Formula; Theory; Remark; Young's modulus E [GPa]
amorphous Fe51Nb49 oxide; ML-r²SCAN+rVV10; a learned potential made the glass; 79
amorphous Zr44Bi56; ML-r²SCAN; "a learned potential made the glass; the modulus is about 15% above a fully relaxed glass's"; 51.5
53.9SnO2·34.2ZnO·8.3GeO2·3.6In2O3 glass; ML-r²SCAN+rVV10; a learned potential made the glass; 114
amorphous Si10Te53In37; ML-r²SCAN+rVV10; a learned potential made the glass; 27.0
Ge44Si18Te11Se27 glass; ML-r²SCAN+rVV10; a learned potential made the glass; 43.5
Sb49P17Se34 glass; ML-r²SCAN+rVV10; a learned potential made the glass; 25.5
Fe49Ir23P28 glass; ML-r²SCAN; "a learned potential made the glass; the modulus is about 15% above a fully relaxed glass's"; 140
Sb14Te41Se45 glass; ML-r²SCAN+rVV10; a learned potential made the glass; 18.2
In17Ge9Sb6Se68 glass; ML-r²SCAN+rVV10; a learned potential made the glass; 22.2
Zr42As15S43 glass; ML-r²SCAN+rVV10; a learned potential made the glass; 84
amorphous Hf38Zr36Y18Si8 oxide; ML-r²SCAN+rVV10; a learned potential made the glass; 132
37.5B2O3·18.8Al2O3·21.9MgO·21.9SiO2 glass; ML-r²SCAN+rVV10; a learned potential made the glass; 65
Sb23Te10Se50S17 glass; ML-r²SCAN+rVV10; a learned potential made the glass; 18.0
86TiO2·14MgO glass; ML-r²SCAN+rVV10; a learned potential made the glass; 124
49.6Al2O3·42.5MgO·5.5Ga2O3·2.4In2O3 glass; ML-r²SCAN+rVV10; a learned potential made the glass; 138
Zr0.92Hf0.08O0.898N0.735 glass; ML-r²SCAN+rVV10; a learned potential made the glass; 152
La34As7Sb10Se49 glass; ML-r²SCAN+rVV10; a learned potential made the glass; 42.0
Al31As5Te64 glass; ML-r²SCAN+rVV10; a learned potential made the glass; 25.1
Si49As27Te24 glass; ML-r²SCAN+rVV10; a learned potential made the glass; 42.1
Ni83Al17 glass; ML-r²SCAN; "a learned potential made the glass; the modulus is about 15% above a fully relaxed glass's"; 126
Co36Fe36Ta5B23 glass; ML-r²SCAN; "a learned potential made the glass; the modulus is about 15% above a fully relaxed glass's"; 189
Ge16Sb7Te57Se20 glass; ML-r²SCAN+rVV10; a learned potential made the glass; 18.4
amorphous Fe31Co16B38Ta15; ML-r²SCAN; "a learned potential made the glass; the modulus is about 15% above a fully relaxed glass's"; 225
W73Y19Al8 glass; ML-r²SCAN; "a learned potential made the glass; the modulus is about 15% above a fully relaxed glass's"; 127
W66Ta7B27 glass; ML-r²SCAN; "a learned potential made the glass; the modulus is about 15% above a fully relaxed glass's"; 273
amorphous Si95Ba5 oxynitride with 40% N; ML-r²SCAN+rVV10; a learned potential made the glass; 124
72.3SnO2·20.5Nb2O5·7.2ZnO glass; ML-r²SCAN+rVV10; a learned potential made the glass; 107
amorphous Sn53Zn36In11 oxide; ML-r²SCAN+rVV10; a learned potential made the glass; 117
60.3SiO2·33.9SrO·5.8Al2O3 glass; ML-r²SCAN+rVV10; a learned potential made the glass; 66
71.5HfO2·24.9SiO2·3.6Ga2O3 glass; ML-r²SCAN+rVV10; a learned potential made the glass; 122
amorphous Co66P12Ta22; ML-r²SCAN; "a learned potential made the glass; the modulus is about 15% above a fully relaxed glass's"; 180
Si24Sb38Te38 glass; ML-r²SCAN+rVV10; a learned potential made the glass; 26.4